Estimates for ideal, clean interfaces

crystal	functional	remark	result
B2 HoHg(100) on a cubic GaAs(110) substrate	estimated r2SCAN+rVV10	this method failed a lab check: work of separation	separation work 2.2 J/m^2
Pnma Ru2Si(010) on Pm-3m AuZn(110)	estimated r2SCAN+rVV10	-	separation work 3.4 J/m^2
cubic Laves phase YRh₂(110) on an ε-Ni₃N(101̄1) substrate	estimated r2SCAN+rVV10	-	separation work 3.8 J/m^2
CoAl(110)/C49-structured TiSi₂(111)	estimated r2SCAN+rVV10	this method has passed no lab check, and failed one on pairs that react	ideal work of separation (W_sep) 3.1 J/m^2
Ir(111)/HfSi₂(101)	estimated r2SCAN+rVV10	this method has passed no lab check, and failed one on pairs that react	ideal work of separation (W_sep) 4.2 J/m^2
orthorhombic Fe₃Al₂Si₄(010) on an orthorhombic V₆Si₅(010) substrate	estimated r2SCAN+rVV10	-	separation work 3.8 J/m^2
cubic Nb₃Sn(100) on a tetragonal V₈N(110) substrate	estimated r2SCAN+rVV10	-	separation work 4.4 J/m^2
I4/mmm Bi2O2Te(103) on P-4m2 AlInAs2(100) [zincblende (110)]	estimated r2SCAN+rVV10	-	separation work 0.9 J/m^2
tetragonal TiAl₃(112) on an orthorhombic NiSi(001) substrate	estimated r2SCAN+rVV10	-	separation work 3 J/m^2
cubic La(100) on a Pu2C3-type Y₂C₃(100) substrate	estimated r2SCAN+rVV10	-	separation work 2.3 J/m^2
R-3m Sb(0001) on P-62m CaAgAs(10-10)	estimated r2SCAN+rVV10	this method failed a lab check: work of separation	separation work 0.9 J/m^2
monoclinic NbSb₂(101̄) on a SiO₂(100) [I4̄2d] substrate	estimated r2SCAN+rVV10	this method failed a lab check: work of separation	separation work 1.4 J/m^2